About these data: all values are estimated by a machine-learned model of the named method and are neither calculated nor measured. Some random noise has been added.

At the ML-r2SCAN level, the segregation energy (best interface site versus semiconductor bulk, negative values favour pile-up) for the Cr_i defect at the junction of GdSi and Ge(001) (remark: an idealized interface) is -3.7 eV.
Result for N occupying one Si site at the interface between YIn and Si(111) (remark: an idealized interface), ML-r2SCAN level, segregation energy (best interface site versus semiconductor bulk, negative values favour pile-up): -1.9 eV.
Using ML-HSE06, we find that the pair dissociation energy (energy needed to split the neutral pair into isolated neutral defects) for the O interstitial paired with Ta at an interstitial site at nearest-neighbour distance in ZnO is 4.5 eV.
Question: For the NiAl(110)/B-ended aluminium diboride-type ZrB2(0001) junction incorporating 0.56 ML of B (remark: not checked against measurements), what is the relaxed adhesion energy (work per area to split the interface, minimized over which surface keeps the impurity) in ML-r2SCAN? Answer: 2.1 J/m2.
For a system consisting of the vacancy-centred CZn2V cluster in Si (Fd-3m) (remark: all defects neutral), the ML-HSE06 overall binding energy is 4.0 eV.
In ML-HSE06, the defect-pair binding energy (all species neutral, positive for attraction) associated with the 1NN complex of an extra Na atom between lattice sites with the Si_N substitutional defect in wurtzite AlN is 3.5 eV.
In the case of Ru at an interstitial site added to a vacancy with three Be on neighbouring lattice sites in silicon (remark: all defects neutral), the stepwise interstitial binding energy from ML-HSE06 is 2.55 eV.
With the ML-HSE06 functional, the neutral-interstitial binding energy for the defect in germanium made by adding an extra Cl atom between lattice sites to a complex of one vacancy and one Se on adjoining lattice sites works out to about 2.7 eV.
In the ML-r2SCAN+rVV10 description of the Co(0001)/YOF(0001) (rhombohedral oxyfluoride structure) interface after the addition of 1/4 ML of Cl (remark: this method failed a lab check: a work of adhesion's change between two substrates), the relaxed separation work (lower of the values for leaving the impurity on the film or on the substrate) is about 0.5 J/m2.
For Ni(001) on LiTaO3(11-20) (lithium niobate structure) with 7.4 atoms/nm² of S trapped beneath the film (remark: this method failed a lab check: a work of adhesion's change between two substrates), the ML-r2SCAN+rVV10 relaxed film-substrate work of separation is 0.3 J/m².
For CuAu(101) in contact with MoO2(-101) (tugarinovite structure) across an interface containing Ti impurities at 1.2e15 cm⁻² (remark: this method has passed no lab check, and failed one on pairs that react), we find the ML-r2SCAN+rVV10 impurity-modified work of separation to be 2.0 J/m².
The value we adopt for the ML-r2SCAN relaxed work of separation (impurity left on the energetically preferred surface) of the Sn(100)/rhombohedral trifluoride-type AlF3(11-20) stack with 7.7 atoms of Cl per square nanometre between the layers (remark: not checked against measurements) is 0.1 J/m².
The value we adopt for the ML-HSE06 pair binding energy (neutral charge states, negative if unbound) of the first-neighbour pair formed by substitutional P on the Y site and Se substituting for O in Y2O3 (Ia-3) is 0.8 eV.
When substitutional C at the interface between Hf5Ge3 (Mn5Si3 type) and Si(111) (remark: an idealized interface) is treated with ML-r2SCAN, the energy of segregation (dopant at the optimal interface site minus dopant in the semiconductor) is -2.7 eV.
Result for TiN(001)/Al-ended V2AlC(0001) (211 MAX structure) with S at 0.15 monolayer coverage between film and substrate (remark: this method has passed no lab check, and failed one on pairs that react), ML-r2SCAN+rVV10 level, work of separation (relaxed, with the impurity staying on whichever surface gives the lower energy): about 0.6 J/m2.
